Machine-learning estimates for materials that may not exist.

| Crystal | Symmetry | System | Functional | Remark | Result |
|---|---|---|---|---|---|
| Cs₂MnCl₂Br₄ | I4/mmm, tetragonal | - | ML-hybrid DFT (HSE06) | - | predicted band gap 1.19 eV |
| melt-quenched amorphous Sb₄₆Te₃₄S₁₂Si₈ | - | - | ML-r²SCAN+D3 | a learned potential made the glass | predicted band gap excluding tail states 1.13 eV |
| ordered Sc₀.₂In₀.₈N | Pnnm, orthorhombic | - | ML-DFT (r2SCAN) | - | predicted band gap 0.57 eV |
| CrSi/Si (100) Schottky contact, with interfacial Se | - | - | ML-DFT (r2SCAN) | - | interfacial energy γ 1.54 J m-2 |
| P63/mmc Cr2AlC(0001) on I4/mmm Ba2SnO4(001) | - | - | ML-r²SCAN+rVV10 with HSE06 band edges | this method failed a lab check | n-type Schottky barrier height 0.76 eV |
| Zr (0001)/LaPO₄ (010) (monazite type) interface | - | - | ML-r²SCAN+rVV10 with HSE06 band edges | - | n-type Schottky barrier height 2.60 eV |
| (11-20)-oriented RbBaTiTaO₆ surface | P6₃/mmc, hexagonal | from the bulk band edges | ML-hybrid DFT (HSE06) | - | E_vac − E_VBM 6.94 eV |
| cubic BN (110) on a cubic BaS (100) substrate | - | - | ML-r²SCAN+rVV10 | this method failed a lab check | work of separation 0.50 J m-2 |
| MgZrB4Mo | P1 | (112) surface | an ML model of the study of adsorption in HSE06+D4 (starting from r²SCAN's structures) | - | HSE06+D4 adsorption energy of hydrogen -1.24 eV |
| In0.5625Al0.4375P/Al0.5Ga0.5As on AlAs0.25Sb0.75(110) | - | - | ML-HSE06 with spin–orbit coupling | this method failed a lab check | conduction band offset (second layer relative to the first layer) -0.11 eV |
| bilayer LuTe₃ | - | - | ML-r²SCAN+rVV10 | this method failed a lab check | work of separation 0.391 J m-2 |
| C₅H₃N₃OS | C2/c, monoclinic | paired N-on-S and S-on-N antisites, charge: 0 | ML-DFT (r2SCAN) | - | formation energy of a close antisite pair 1.08 eV |
| (010)-oriented BiNbO₄ surface | C2/c, monoclinic | from the bulk band edges | ML-hybrid DFT (HSE06) | - | E_vac − E_VBM 7.25 eV |
| NaNbO₃/Pb₀.₅Ca₀.₅ZrO₃ heterostructure, pseudomorphic on LaGaO₃(001) | - | - | an ML model of a dielectric-dependent hybrid with spin–orbit coupling | this method failed a lab check | conduction band offset (second layer relative to the first layer) 2.06 eV |
| rhombohedral Ba₂PCl (10-14) on a cubic GaAs (110) substrate | - | - | ML-r²SCAN+rVV10 with HSE06 band edges | - | valence band offset (film relative to the substrate) -0.27 eV |
| melt-quenched amorphous Si₀.₇₅B₀.₂₅O₁.₆₆N₀.₁₄ | - | - | ML-r²SCAN with HSE06's shift | a learned potential made the glass; this method failed a lab check | predicted optical band gap Eg from the Tauc plot 6.73 eV |